A fitted model's guesses:

Compound & Symmetry & Functional & Result \\
\hline
Sr₃Hf₂Zn₂Cu₁₁Si₆ & P1 & ML-r²SCAN & elastic constant (C13) 61 GPa \\
CoTi₃Sn₂(PO₄)₆ & P1 & ML-r2SCAN+U & elastic constant (C11) 104 GPa \\
Ge(SCN)₂ & Cc & ML-r2SCAN+rVV10 & vibrational free energy (600 K) -63 meV/atom \\
Mo₃HSF₂₃ & P4₂mc & ML-r²SCAN & distance to the next conduction band of its spin 0.01 eV \\